Values estimated by a neural network for possibly hypothetical materials (not simulated directly):

With ML-r2SCAN meta-GGA, we obtain for NdScTeO6 (space group P312) a K of 140 GPa.
Calculations on Lu2SCl4 (space group #2) with ML-r2SCAN+rVV10 yield a K of 19 GPa.
With ML-r2SCAN meta-GGA, we obtain for intermetallic Ba6Nb3Al8Pt3 (space group #119) a K of 41 GPa.
Calculations on intermetallic Ca2YAl2 (space group #127) with ML-r2SCAN meta-GGA yield a K of 41 GPa.